Surrogate-model predictions

## Cmc21 Si2N2O(110) on R-3m CdCN2(01-12)
estimated r2SCAN+rVV10 results
work of separation: 1.6 J/m²

## F-43m AlAs(110) on Pbam Ca2SnO4(010)
estimated r2SCAN+rVV10 results
work of separation: 2.2 J/m²

## Cu15Si4(110) (I-43d)/MnAl(201) (P4/mmm) stack
estimated r2SCAN+rVV10 results
work of separation: 3.3 J/m²

## NbB2(0001) (P6/mmm)/HfTe5(010) (Cmcm) stack
estimated r2SCAN+rVV10 results
work of separation: 2.1 J/m²

## Ru(10-10) (P6_3/mmc)/CsS(011) (Immm) stack
estimated r2SCAN+rVV10 results
remark: this method failed a lab check: work of separation
work of separation: 1.6 J/m²

## Fm-3m Rh(110) on C2/c Ta2O5(110)
estimated r2SCAN+rVV10 results
remark: this method failed a lab check: work of separation
work of separation: 1.6 J/m²

## PdAs2(110) (Pa-3)/CuAl(11-2) (C2/m) stack
estimated r2SCAN+rVV10 results
work of separation: 2 J/m²

## ScPd3(110) (Pm-3m)/SrTiO3(110) (Pm-3m) stack
estimated r2SCAN+rVV10 results
remark: this method failed a lab check: work of separation
work of separation: 1.9 J/m²